Approximate values: calculated results with some random noise added.

For the energy barrier for three-dimensional migration for diffusion of interstitial ruthenium in tetragonal STO (I4/mcm, +1 charge state, unpaired electrons: 1) (remark: The search reached its limit of time before it had tried every likely hop, so a lower path is likelier than usual; The lowest form's or the saddle's largest moves, in the smaller cell and then in HSE06, add up to over 0.8 Å, so HSE06's value is less sure), the approximate hybrid DFT (HSE06) value is about 2.62 eV.
The approximate DFT (r2SCAN) ΔE vs. main interface site (Ga site, GaAs atomic layer 1) for interfacial Mn occupying Ga or In lattice sites in the In$_{0.25}$Ga$_{0.75}$As/GaAs(001) heterostructure (1.56×10¹⁴ per cm²) is 0.15 eV.
For vacancy-mediated lanthanum diffusion on the yttrium sublattice in bixbyite yttria (Ia-3, -3 charge state), approximate DFT (r2SCAN) gives the energy barrier for three-dimensional migration as about 2.72 eV.
For reference, the approximate DFT (r2SCAN) change in the band offsets of Al$_{0.25}$Ga$_{0.75}$N relative to GaN for P replacing N at the interface between Al$_{0.25}$Ga$_{0.75}$N and the GaN(0001) substrate (0.71×10¹⁴ per cm²) is about -0.06 eV.
Method: approximate r2SCAN with HSE06 band edges; property: Schottky barrier Φ$_{p}$; structure: the interface between AgZn and Ga$_{2}$AsSb(110) (remark: this method failed its lab check); value: about 0.1 eV.
In approximate dielectric-dependent hybrid + SOC, the conduction band offset of Ba$_{0.5}$Ca$_{0.5}$TiO$_{3}$ with respect to AgTaO$_{3}$ associated with an AgTaO$_{3}$/Ba$_{x}$Ca$_{1-x}$TiO$_{3}$ (x = 0.5) heterostructure on Ba$_{0.5}$Ca$_{0.5}$TiO$_{3}$(001) (remark: this method failed a lab check: barrier for electrons) is about 0.04 eV.
If approximate hybrid DFT (HSE06) is used for F migration by the vacancy mechanism in HfSiO4 (I41/amd, zircon-type, on O's site, paired with a vacancy of O, charge +3) (remark: The guest and the vacancy have formal charges of one sign, so they may repel, and be kept together only by the definition; The r2SCAN search in 324 sites also met a path whose top is at only about 1.7 eV), the resulting highest saddle-point energy for solute jumps is 2.46 eV.
For the metastable acceptor level (1-/0) above E$_{v}$ of a complex of an yttrium atom occupying a lanthanum lattice site and a zirconium atom occupying a lanthanum lattice site in hexagonal lanthana (P-3m1), approximate hybrid DFT (HSE06) yields 5.0 eV.
Method: approximate DFT (r2SCAN); property: E$_{b}$ for (C$_\text{Si}$–C$_\text{Si}$) (q = +1) from C$_\text{Si}$ (q = 0) + C$_\text{Si}$ (q = +1) (> 0 is attractive); structure: C on Si's site next to C on Si's site in beta-Si3N4 (P63/m); value: about 0.42 eV.
For the W$_{sep}$ for the Rh(111)/B-type pentoxide-type Ta$_{2}$O$_{5}$(110) interface (remark: this method failed a lab check: a work of adhesion's change between two substrates), the approximate r2SCAN+rVV10 value is 1.7 J/m².
With the approximate hybrid DFT (HSE06) functional, the E$_{b}$ for neutral defects (> 0 is attractive) for a complex of antimony at a substitutional site and interstitial fluorine in diamond-cubic germanium works out to about 1.35 eV.
When wide sample 3 of the contact of amorphous Ti$_{0.50}$(Si,Ge)0.50 on Si$_{0.5}$Ge$_{0.5}$ with Ge replaced by Se at plane 5, site 8 (1 Ge and 3 Si neighbours) is treated with approximate r2SCAN (VASP, unrelaxed), the electron barrier height shift is -0.70 eV.
For Sb on Si's site next to interstitial Cl in diamond cubic Si (Fd-3m), the E$_{b}$ for neutral defects (> 0 is attractive) at the approximate hybrid DFT (HSE06) level of theory is 0.6 eV.
For CuInTe$_{2}$(001) (I-42d)/Ba$_{2}$CaWO$_{6}$(110) (I4/m), the W$_{sep}$ at the approximate r2SCAN+rVV10 level of theory is 1.02 J/m².
